- BiHf2S (No. 55): ML-HSE06 hybrid DFT predicted band gap 0.0 eV
- Cr3Ca2O8 (No. 186): ML-HSE06 hybrid DFT predicted band gap 2.1 eV
- Mg2FeSrN4 (No. 25): ML-HSE06 hybrid DFT predicted band gap 1.5 eV
- Bi14CdTeO16 (Pmmm): ML-HSE06 hybrid DFT predicted band gap 0.0 eV